ML-r²SCAN+rVV10 predicts that amorphous B<sub>0.37</sub>P<sub>0.33</sub>Ti<sub>0.23</sub>Li<sub>0.07</sub>O<sub>x</sub> (remark: a learned potential made the glass) has a formation energy of -2.66 eV/atom.